Machine-learning estimates, not calculations

Calculations on the Si–Al complex (Si_{Zr}–Al_{Zr}) in ordered Hf0.5Zr0.5O2 [#7] (an ordered alloy) with estimated HSE06 yield a pairing energy (neutral defects, energy cost of separating the pair) of 0.71 eV.
Calculations on the Co–Cl complex (Co_{i}–Cl_{i}) in zincblende gallium(III) antimonide [#216] with estimated HSE06 yield a pairing energy (Cl_{i}^{-} + Co_{i}^{+} → (Cl_{i}–Co_{i})^{0}, energy cost of separating the pair) of 0.53 eV.